Properties predicted by machine learning for real and hypothetical materials:

I replacing Se (I_{Se}) in Rb3GeAsSe7 (space group P-1) (at the chemical potential limit most favorable to the defect) was studied in ML-r2SCAN+rVV10 with HSE06 band edges (remark: further charges may be stable), where its defect formation energy E^f for a mid-gap Fermi level equals 1.3 eV. Within ML-r2SCAN, Y2ScInN4 (space group C2/m) (temperature: 300) is found to have a Tr(κ_L)/3 of the isotopically pure material at 300 K (BTE, r2SCAN functional) of 7 W/m-K. Sr2GeO3(110) surface (space group Pbcn) was studied in ML-r2SCAN, where its surface energy per unit area equals 0.6 J m-2. Within ML-r2SCAN, SrZr6Ga2Fe3 (space group I4/mmm) is found to have an enthalpy of formation of -0.2 eV/atom.